| Formula | Symmetry | System | Method | Remark | Trap level E_t − E_v (0/+) [eV] |
|---|---|---|---|---|---|
| Na2HfTe3 | No. 12 | Hf(i) | ML-r²SCAN with HSE06 band edges | further charges may be stable | 1.4 |